ML estimates for real and hypothetical materials.

SrGaIn (space group P6$_{3}$/mmc), (10-12) facet / ML-PBEsol / work function φ 3.37 eV
AlIn$_{3}$Te$_{6}$ (space group R-3m), Te interstitial migration, path: the easiest / ML-HSE06 on a learned potential's paths / E$_{m}$ 0.43 eV
Y$_{2}$BiGaS$_{6}$ (space group Ibca), (110) facet / ML-r2SCAN / surface energy γ 0.45 J m⁻²
amorphous Te46Si39Bi15 oxide / ML-r2SCAN+rVV10 (remark: a learned potential made the glass) / energy of formation -1.84 eV atom⁻¹
α-Cr, dilute solid solution of strontium / ML-r2SCAN / solution enthalpy referenced to the pure solute element 5.48 eV
Ba$_{3}$CaY$_{2}$Sb$_{2}$O$_{12}$ (space group P2$_{1}$) / ML-r2SCAN / low-frequency dielectric constant 19.4
amorphous CoNbZr alloy (atomic ratio Co:Nb:Zr = 62:26:12) / ML-r2SCAN (remark: a learned potential made the glass) / energy of formation 0.02 eV atom⁻¹
amorphous SiO2/HfO2 with an oxide layer of 75% W and 25% Li / ML-r2SCAN (remark: a learned potential made the glass; this method failed a lab check; the HfO2 is largely crystalline) / threshold voltage shift -0.494 V
Ni4B3 on GaAs(001) / ML-r2SCAN with HSE06 band edges (remark: this method failed a lab check) / n-SBH 0.64 eV
ZrNb$_{6}$ (space group R-3), (70-71) facet / ML-r2SCAN / work function φ 3.90 eV
Cu(100) [Fm-3m]/InSb(110) [F-43m] stack / ML-r2SCAN+rVV10 with HSE06 band edges (remark: this method failed a lab check) / n-SBH -0.22 eV
Cd2Ti3O8 (space group P31c) / ML-r2SCANh / low-frequency dielectric constant 39.5
Ba$_{2}$MnF$_{7}$ (space group P-1) / ML-r2SCAN+U / average electron effective mass 18.1 m₀
β-Al0.75In0.5Ga0.75O3/β-Al1.5Ga0.5O3 on β-Ga2O3(001) / an ML model of a dielectric-dependent hybrid+SOC (remark: this method failed a lab check) / E$_{v}$(β-Al$_{0.75}$In$_{0.5}$Ga$_{0.75}$O$_{3}$) - E$_{v}$(β-Al$_{1.5}$Ga$_{0.5}$O$_{3}$) 0.42 eV
GaN covered by Tb$_{0.8}$Zn$_{0.2}$O$_{1.4}$ / ML-r2SCAN with hybrid band edges (remark: a learned potential made the glass; this method failed a lab check; 4f levels left out) / ΔE$_{c}$ (barrier for electrons) 0.94 eV
YB$_{2}$As$_{2}$ (space group P4/mbm) / ML-r2SCAN, quasi-harmonic to first order / average linear CTE at 300 K (r2SCAN) 9.0 ppm/K
amorphous Mn86Nb14 oxide / ML-r2SCAN+rVV10 (remark: a learned potential made the glass) / ρ 4.26 g/cc
CaHg$_{2}$N$_{2}$ (space group P-3m1) / ML-r2SCAN / estimated E$_{g}$ 0.00 eV
MgB$_{2}$(10-10) [P6/mmm]/Ca$_{3}$AsN(110) [Pnma] / ML-r2SCAN+rVV10 (remark: this method failed a lab check) / work of interfacial separation 1.91 J m⁻²
Y$_{12}$Zn$_{4}$Fe$_{18}$CoAl (space group P-3m1) / ML-r2SCAN / estimated E$_{g}$ 0.00 eV
Zr$_{9}$C$_{4}$O$_{2}$ (space group P-3c1) / ML-r2SCAN+rVV10 / estimated E$_{g}$ 0.00 eV
PbTiO$_{3}$ (space group P2$_{1}$/m), (001) facet / ML-r2SCAN / valence band maximum below the vacuum level 5.33 eV
Na$_{6}$Th$_{2}$GeAs$_{6}$ (space group R3c) / ML-r2SCAN / directionally averaged lattice thermal conductivity κ$_{l}$ at 300 K for a monoisotopic composition (Peierls–Boltzmann equation, r2SCAN) 1.18 W m-1 K-1
Hf$_{2}$N (space group P4$_{2}$/mnm), neutral vacant Hf site ($\mathrm{Va_{Hf}}$), Hf-rich growth conditions / ML-r2SCAN / E$_{f}$ 3.70 eV